Calculated results with some random noise added

Crystal  Symmetry  System  Theory  Remark  Result
diamond  -  Be_C-O_C pair  approximate HSE06  -  binding energy of the neutral pair 6.01 eV
α-Al2O3  R-3c  H atom at an interstitial site beside Y replacing an Al atom  approximate HSE06  -  binding energy (positive if they attract) (between neutral defects) -0.49 eV
monoclinic HfO2  P21/c  Cu interstitial paired with a single Sc atom replacing Hf at nearest-neighbour distance  approximate HSE06  -  complex binding energy, Sc_Hf(-1) + Cu_i(+3) → Sc_Hf–Cu_i(+2) 0.73 eV
wurtzite GaN  P63mc  complex of Be substituting for Ga and a Mg atom occupying a Ga site  approximate HSE06  -  binding energy of the -1 complex -0.13 eV
zinc-blende CdTe  -  nearest-neighbor pair of P in place of one Te atom and a Na_Cd substitution  approximate HSE06  -  binding energy of the -1 complex 0.36 eV
SiGe, ordered as zinc blende (the real alloy is random)  -  complex of arsenic on the silicon site and a hydrogen interstitial  approximate HSE06  As_Si–H_i can rearrange into a lower defect  pair binding energy for a Fermi level at the valence band's top -0.39 eV
4H-SiC  P63mc  aluminum atom occupying a silicon site next to boron replacing a carbon atom  approximate HSE06  -  binding energy associated with Al_Si(0) + B_C(0) → Al_Si–B_C(0) 1.27 eV
anatase TiO2  -  N-on-O substitution and a single N atom replacing O on neighbouring sites  approximate HSE06  N_O–N_O(+6) may not be converged; a level of N_O–N_O may be missing  pair binding energy (N_O(+2) + N_O(+4) → N_O–N_O(+6)) 2.62 eV
wurtzite ZnO  -  F on O's site next to a vacancy of Zn  approximate HSE06  -  neutral binding energy 2.97 eV
zinc-blende BAs  -  Be in place of one B atom paired with a Si_B substitution  approximate HSE06  -  E_B (neutral) 1.95 eV
wurtzite AlN  -  one Ca atom in place of a host Al atom immediately neighbouring substitutional Be on the Al site  approximate HSE06  -  charge-neutral pair binding energy 0.54 eV
Si2N2O  Cmc21  substitutional Al on the Si sublattice paired with N in place of one O atom  approximate HSE06  -  binding energy (positive if they attract) (Al_Si(-1) + N_O(0) → Al_Si–N_O(-1)) 0.44 eV
A-La2O3  -  aluminum in place of one lanthanum atom paired with substitutional germanium on the lanthanum sublattice  approximate HSE06  -  pair binding energy (Al_La(0) + Ge_La(-3) → Al_La–Ge_La(-3)) 0.35 eV
zinc-blende GaAs  -  substitutional Ga on the As site paired with Cu substituting for Ga at nearest-neighbour distance  approximate HSE06  Cu_Ga–Ga_As can rearrange into a lower defect  binding energy in the neutral charge state 1.75 eV
c-Si  -  1NN complex of B on the Si sublattice with an extra Ni atom between lattice sites  approximate HSE06  -  binding energy (positive if they attract) (Fermi level at the valence band's top) 0.93 eV
crystalline InGaZnO4, with Ga and Zn ordered in rows  -  missing indium atom beside zinc on the gallium site  approximate HSE06  the host may rearrange around Zn_Ga–v_In(-1); Zn_Ga–v_In can rearrange into a lower defect; the host may rearrange around v_In(0)  binding energy (positive if they attract) (Zn_Ga(-1) + v_In(0) → Zn_Ga–v_In(-1)) 0.19 eV